Machine-learning estimates, not calculations

With estimated HSE06, we obtain for one Mn atom in an interstitial position and one Al atom in place of a host C atom on neighbouring sites in C (space group Fd-3m) a complex binding energy, Al_C(0) + Mn_i(+2) → Al_C–Mn_i(+2) of 2.46 eV.
Calculations on the first-neighbour pair formed by one H atom in an interstitial position and the Zr_i defect in monoclinic ZrO2 (space group P21/c) with ML-predicted HSE06 yield a complex binding energy, H_i(-1) + Zr_i(0) → H_i–Zr_i(-1) of 0.8 eV.
Calculations on Ta occupying one In site adjacent to Si substituting for In in zinc-blende InP with ML-predicted HSE06 yield a complex binding energy for total charge +2 of -0.24 eV.
Calculations on Te on the Sb sublattice in the first coordination shell of F at an interstitial site in zinc-blende GaSb with estimated HSE06 yield a binding energy in the neutral charge state of 1.16 eV.
Calculations on Al on the Ga site next to a Br atom occupying a N site in wurtzite GaN with ML-HSE06 yield a binding energy in the neutral charge state of 0.13 eV.
Calculations on a nearest-neighbor pair of interstitial Cu and Nb at a Zn site in wurtzite ZnO (space group P63mc) with estimated HSE06 yield a binding energy of the +4 complex of -1.24 eV.
Calculations on a nearest-neighbor pair of an O vacancy and an Ag_Hf substitution in monoclinic HfO2 with ML-predicted HSE06 yield an association energy for Ag_Hf(-3) + v_O(+2) → Ag_Hf–v_O(-1) of 2.68 eV.
With estimated HSE06, we obtain for a Ni interstitial beside Fe replacing a Mg atom in rock-salt MgO an association energy for Fe_Mg(-1) + Ni_i(0) → Fe_Mg–Ni_i(-1) of 0.73 eV.
With ML-HSE06, we obtain for a complex of sulfur replacing a nitrogen atom and a silicon vacancy in orthorhombic Si2N2O an association energy for S_N(+1) + v_Si(-2) → S_N–v_Si(-1) of 4.17 eV.
Calculations on a nearest-neighbor pair of Sb on the Si site and Pd replacing a Si atom in silicon with ML-predicted HSE06 yield a complex binding energy with E_F at the conduction band's bottom of 0.69 eV.
Calculations on the nearest-neighbour pair of the Mg_Mo substitutional defect and the Li_Mo substitutional defect in molybdenite (MoS2) (space group P63/mmc) with ML-estimated HSE06 yield a binding energy (positive if they attract) (Li_Mo(-1) + Mg_Mo(-1) → Li_Mo–Mg_Mo(-2)) of 1.13 eV.
With ML-estimated HSE06, we obtain for vanadium (V, which isn't a vacancy) on Si's site next to interstitial Na in 4H-SiC (space group P63mc) an E_bind for neutral defects (positive = bound) of 2.1 eV.
With ML-predicted HSE06, we obtain for carbon substituting for arsenic next to niobium in place of one gallium atom in In0.5Ga0.5As, with In and Ga in alternate (001) planes (the real alloy is mostly random) a stabilization energy of the pair in C_As(-1) + Nb_Ga(+2) → C_As–Nb_Ga(+1) of 0.72 eV.
With surrogate HSE06, we obtain for a complex of calcium substituting for aluminum and tellurium substituting for nitrogen in wurtzite AlN a complex binding energy, Ca_Al(-1) + Te_N(0) → Ca_Al–Te_N(-1) of 0.57 eV.
With ML-predicted HSE06, we obtain for the Ta_In substitutional defect paired with Si at a site normally held by In at nearest-neighbour distance in bixbyite In2O3 a binding energy (positive if they attract) (Si_In(+1) + Ta_In(+2) → Si_In–Ta_In(+3)) of -0.09 eV.
With estimated HSE06, we obtain for a complex of B replacing a Si atom and In on the Si site in zinc-blende SiGe (an ordered alloy) a neutral binding energy of -0.18 eV.